Estimates, from a fitted model

For each compound: ML-estimated forbidden gap [eV]; ML-estimated heat of formation [eV per atom]; ML-estimated volume per atom V₀ [Å³]; ML-estimated static dielectric constant
K2In2SnS6 2.57 -0.97 27.3 9.9
Ca0.56Cd0.44SiN2 3.71 -1.15 11.99 12.5
K1 Li2 P1 1.87 -0.64 21.4 10.6
orthorhombic N2 O6 Pd1 (Pbca) 2.26 -0.33 12.72 4.59
LiAsSe1.97S0.03 1.16 -0.64 21.9 20.4
Sr1.18Ca0.82Li3C6N6O6F 5.39 -1.37 11.11 7.6
La0.98Ce0.02P3O9 7.99 -2.86 13.75 7.0
FeMn0.7CoO3.6Te0.4 1.91 -1.54 11.69 14.4
Ge0.32Pb0.68Se 0.37 -0.43 27.2 145
In0.98Yb0.02GaS3 2.76 -0.88 23.2 10.5
Li0.46Na0.54AsSe2 1.57 -0.62 24.1 18.9
K0.6Li0.4BiSeO 1.22 -1.16 21.9 52
Ca0.997Al0.003O 6.99 -3.31 13.83 11.8
Zn0.9Bi0.1O 2.91 -1.69 12.47 12.3
Co5 Ga2 O10 Sr2 2.19 -1.92 12.58 12.5
Gd7 Nd1 O12 5.45 -3.78 15.62 15.8